ML-r2SCAN gives IrRh4Ni in No. 15 a resistivity ρ at 300 K of 22.2 uOhm cm. ML-HSE06 predicts that Cu2LiSrH4 in No. 121 has an estimated E_gap of 0.00 eV. ML-HSE06 on a learned potential's paths predicts that Cs vacancy diffusion in Cs2Ti(NO)Cl5·2H2O in No. 14 (ion charge: 1, path: the easiest) has a migration barrier of 0.43 eV. ML-r2SCAN predicts that Al2Ba4O7 in No. 194 has a B_0 of 81 GPa. ML-r2SCAN predicts that Zr2Rh3Si in R-3m has a ħω_p of 4.62 eV. ML-r2SCAN predicts that a dilute V dopant in fcc Ga has a solution enthalpy referenced to the pure solute element of -0.36 eV. ML-r2SCAN predicts that Nb7TiTa7N2O41 in No. 5 has an electronic dielectric permittivity ε_el (r2SCAN meta-GGA) of 4.88. ML-r2SCAN predicts that Pt2Cu2GaAlBa2 in No. 6 has a heat of formation of -0.61 eV per atom. ML-r2SCAN predicts that the (0001) facet of Nb9Mn2P6N2O3 in No. 150 has a work function φ of 5.30 eV. ML-r2SCAN predicts that the (31-2) facet of SnIr2Sr2 in No. 15 has a surface energy σ of 0.89 J/m^2. ML-G0W0 with spin-orbit coupling gives AgGaTe2O8 in No. 12 an estimated E_gap of 1.97 eV. ML-r²SCAN+rVV10 with HSE06 band edges gives the HfN(100)/single-layer WSSe (S side down) junction (remark: this method failed a lab check) an n-type Schottky barrier of 0.37 eV. ML-HSE06 predicts that the (110) surface of Cs2SiP2 in Ibam (from the bulk band edges) has an ionization potential (IP) of 1.96 eV. ML-r2SCAN gives Sr2Ga2SiSe6 in C2/m an electronic dielectric permittivity ε_el (r2SCAN meta-GGA) of 6.75. ML-r2SCAN predicts that the (110) facet of Nb3In2F9 in No. 12 (from the bulk band edges) has an ionization potential (IP) of 4.37 eV. ML-HSE06 with spin–orbit coupling gives In0.5Ga0.5As0.9375P0.0625/Al0.5Ga0.5As0.375Sb0.625 on GaAs0.125Sb0.875(001) (remark: this method failed a lab check) a valence band step from Al0.5Ga0.5As0.375Sb0.625 to In0.5Ga0.5As0.9375P0.0625 of -0.13 eV. ML-r²SCAN+rVV10 with HSE06 band edges gives monolayer SnSe on Re(10-10) (remark: this method failed a lab check) an n-type Schottky barrier of 0.55 eV. ML-r2SCAN gives the (101) facet of CaSr2Ge2N2 in No. 11 a surface energy σ of 0.83 J/m^2. ML-r2SCAN gives the (112) facet of GaAu3Ba in No. 107 a work function φ of 3.49 eV. ML-r2SCAN gives the (010) surface of Hf3O3N2 in Cm (from the bulk band edges) an ionization potential (IP) of 5.53 eV. ML-HSE06 predicts that Mo3MgK4O12 in No. 2 has an estimated E_gap of 5.81 eV. ML-r2SCAN gives Ge2ON2 in No. 1 an effective mass of electrons of 0.35 m0. ML-HSE06 predicts that HgAlPdO6 in No. 102 has an electronic dielectric constant of 11.1. ML-r²SCAN+D4 gives SnDy14CaS24 in No. 146 a G-modulus of 29.0 GPa. ML-r2SCAN gives a Nb3Pd gate on a-HfO2 (remark: a learned potential made the glass; this method failed a lab check) an eWF of 3.85 eV. ML-r²SCAN with HSE06 band edges predicts that Zr2Pd on Ge(001) (remark: this method failed a lab check) has an n-type Schottky barrier of 0.42 eV. ML-r2SCAN gives the (110) facet of PbVLi3S6 in No. 8 a surface energy σ of 0.19 J/m^2. ML-r2SCAN predicts that the V3Ge/Si(100) contact, with Se segregation has an interfacial energy per unit area (γ_int) of 0.80 J/m^2. ML-DD-r²SCANH with spin-orbit coupling gives Ge3As2S3 in No. 148 an estimated E_gap of 2.14 eV. ML-r2SCAN predicts that the PtGe2/ZnS(001) contact has an interfacial energy per unit area (γ_int) of 1.00 J/m^2. ML-r²SCAN+rVV10 predicts that Tl6Np3Ca2SrSe12 in No. 3 has a hole effective mass m_h* of 0.90 m0. ML-r²SCAN with HSE06 band edges predicts that the W2B/H-terminated diamond(111) contact (remark: this method failed a lab check) has an n-type Schottky barrier of 4.72 eV.